Compound & Method & Remark & Electron barrier [eV] \\
\hline
Pt3Si on Ge(110) & ML-r2SCAN with HSE06 band edges & this method failed a lab check & 0.6 \\
Re3B on AlGaN2(0001) & ML-r2SCAN with HSE06 band edges & this method failed a lab check & 1.7 \\
InAs (001) contacted by Pt$_7$Cu & ML-r2SCAN with HSE06 band edges & this method failed a lab check & -0.3 \\
AlGaAs$_2$ (001) contacted by Ta$_2$B & ML-r2SCAN with HSE06 band edges & this method failed a lab check & 0.8 \\
GaSb (110) contacted by HfGa$_3$ & ML-r2SCAN with HSE06 band edges & this method failed a lab check & 0.4 \\
InP (110) contacted by Au$_5$Sn & ML-r2SCAN with HSE06 band edges & this method failed a lab check & 0.5 \\
ZnO (10$\bar{1}$0) contacted by V$_3$Si & ML-r2SCAN with HSE06 band edges & this method failed a lab check & -0.1 \\
PdSn3 on 6H-SiC(0001) & ML-r2SCAN with HSE06 band edges & this method failed a lab check & 1.2 \\
TiAl2 on Si(001) & ML-r2SCAN with HSE06 band edges & this method failed a lab check & 0.3 \\
AlGaAs$_2$ (110) contacted by ZrNi$_3$ & ML-r2SCAN with HSE06 band edges & this method failed a lab check & 0.8 \\
AlGaN$_2$ (10$\bar{1}$0) contacted by Pd$_5$In$_3$ & ML-r2SCAN with HSE06 band edges & this method failed a lab check & 2.3 \\
6H-SiC (0001) contacted by V$_3$Ge & ML-r2SCAN with HSE06 band edges & this method failed a lab check & 0.7 \\
Ti3Pt5 on α-Ga2O3(0001) & ML-r2SCAN with HSE06 band edges & this method failed a lab check & 0.5 \\
Si (111) contacted by HfIr$_3$ & ML-r2SCAN with HSE06 band edges & this method failed a lab check & 0.6 \\
GaAs (110) contacted by ZrRuSi & ML-r2SCAN with HSE06 band edges & this method failed a lab check & 0.5 \\
CaAl2 on 6H-SiC(000-1) & ML-r2SCAN with HSE06 band edges & this method failed a lab check & 1.7 \\
F-terminated diamond (111) contacted by Pd$_2$Si & ML-r2SCAN with HSE06 band edges & this method failed a lab check & 0.9 \\
Ge (110) contacted by TiZn$_2$ & ML-r2SCAN with HSE06 band edges & this method failed a lab check & 0.5 \\
AlP (001) contacted by TiCr$_2$ & ML-r2SCAN with HSE06 band edges & this method failed a lab check & 0.6 \\
GaN (000$\bar{1}$) contacted by Ru$_2$B$_3$ & ML-r2SCAN with HSE06 band edges & this method failed a lab check & 0.5 \\
GaAs (110) contacted by NbZn$_3$ & ML-r2SCAN with HSE06 band edges & this method failed a lab check & 0.6 \\
Mg2Au on Ga2AsP(001) & ML-r2SCAN with HSE06 band edges & this method failed a lab check & 1.0 \\
AlN (0001) contacted by PdSi & ML-r2SCAN with HSE06 band edges & this method failed a lab check & 2.7 \\
Si (001) contacted by ZrGa$_2$, with interfacial In & ML-r2SCAN with HSE06 band edges & this method failed a lab check & 0.3 \\
3C-SiC (001) contacted by Er$_2$Pt & ML-r2SCAN with HSE06 band edges & this method failed a lab check; 4f levels left out & 0.5 \\
Si (111) contacted by Er$_5$Si$_3$, with interfacial Bi & ML-r2SCAN with HSE06 band edges & this method failed a lab check; 4f levels left out & 0.3 \\
Nb3Ga on 4H-SiC(0001) & ML-r2SCAN with HSE06 band edges & this method failed a lab check & 0.9 \\
Si (110) contacted by CaAl$_2$ & ML-r2SCAN with HSE06 band edges & this method failed a lab check & 0.5 \\
InGaP$_2$ (110) contacted by Mo$_3$S$_4$ & ML-r2SCAN with HSE06 band edges & this method failed a lab check & 0.9 \\
CrSi on Si(001), with segregated Y & ML-r2SCAN with HSE06 band edges & this method failed a lab check & 0.4 \\
SiGe (001) contacted by Au$_3$Cu & ML-r2SCAN with HSE06 band edges & this method failed a lab check & 0.8 \\
Ge (111) contacted by TiIr & ML-r2SCAN with HSE06 band edges & this method failed a lab check & 0.5 \\